# ML estimates

We ran ML-r2SCAN+rVV10 on AlBe2F2H4NO3 in R3 and found that its max. phononic bandgap width is 1794 1/cm. We ran ML-r2SCAN meta-GGA on Mg2Pd2Sr in P4/nmm and found that its max. phononic bandgap width is 33 1/cm. We ran ML-r2SCAN meta-GGA on N2OZn2Zr in P63mc and found that its max. phononic bandgap width is 35 1/cm. When PRb3Se4 in Pnma is calculated with ML-r2SCAN+rVV10, the max. phononic bandgap width is 170 1/cm. When BBr3 in P63/m is calculated with ML-r2SCAN+rVV10, the max. phononic bandgap width is 359 1/cm. When Al16MgMn8Pt in I4/mmm is calculated with ML-r2SCAN meta-GGA, the max. phononic bandgap width is 3 1/cm. When BaO12Sr3TeW3 in R3c is calculated with ML-r2SCAN meta-GGA, the max. phononic bandgap width is 103 1/cm. When O10P2Pd2U in P-1 is calculated with ML-r2SCAN meta-GGA, the max. phononic bandgap width is 169 1/cm. When CaO10SnZn3Zr2 in Imma is calculated with ML-r2SCAN meta-GGA, the max. phononic bandgap width is 10 1/cm. When BeSe in R3m is calculated with ML-r2SCAN+rVV10, the max. phononic bandgap width is 208 1/cm. We ran ML-r2SCAN meta-GGA on rubidium carnallite (RbMgCl3·6H2O) and found that its max. phononic bandgap width is 1643 1/cm. We ran ML-r2SCAN meta-GGA on GeK2S4Zn2 in P2/c and found that its max. phononic bandgap width is 16 1/cm.